Estimated by a model fitted to DFT

Cl in interstitial configuration in the -1 charge state in MoS2 (P63/mmc) (bulk 2H) was studied in surrogate r2SCAN, where its diffusion barrier equals 0.9 eV. Within ML-estimated r2SCAN, the +2 state of Pd on interstitial sites in β-Ga2O3 is found to have an energy barrier for diffusion (excluding formation) of 0.83 eV. Diffusing Zr interstitials with charge +2 in zinc-blende InP was studied in ML-predicted r2SCAN, where its kinetic barrier to long-range diffusion equals 1.44 eV. Within ML-predicted r2SCAN, diffusing Pd interstitials in the 0 charge state in ZnTe (zinc-blende) is found to have a long-range migration barrier of 0.39 eV. Within ML-HSE06, Nb migration by the vacancy mechanism in GeO2 (P42/mnm) (rutile, on Ge's site, paired with a vacancy of Ge, charge -3) is found to have a migration energy of 3.16 eV. N migration by the interstitial mechanism in HfO2 (Pca21) (polar orthorhombic, charge +3) was studied in ML-estimated r2SCAN, where its rate-limiting migration barrier equals 0.94 eV. Within ML-r2SCAN, Si_i, q = 0 in SnO2 (rutile) is found to have a kinetic barrier to long-range diffusion of 0.96 eV. Se substituting Ge and migrating via a Ge vacancy, q = +1 in germanium was studied in ML-estimated r2SCAN, where its activation energy for migration equals 1.43 eV. Within ML-estimated r2SCAN, vacancy-mediated Y diffusion in MgO (Fm-3m) (rock-salt, on Mg's site, paired with a vacancy of Mg, charge -1) is found to have a migration barrier of 2.85 eV. Phosphorus migration by the vacancy mechanism in Y2O3 (Ia-3) (bixbyite, on O's site, paired with a vacancy of O, charge +3) was studied in ML-r2SCAN, where its hopping barrier for long-range diffusion equals 1.85 eV. Within surrogate r2SCAN, the Zn_C-V_C pair carrying total charge 0 in SiC (3C) is found to have a migration barrier of 5.52 eV. The +2 state of S atom at an interstitial site in CdTe (F-43m) (zinc-blende) was studied in surrogate HSE06, where its activation energy for migration equals 1 eV.